Quick answer: Ta₀.₄V₀.₆C has a room-temperature ML-estimated modulus of elasticity of 538 GPa.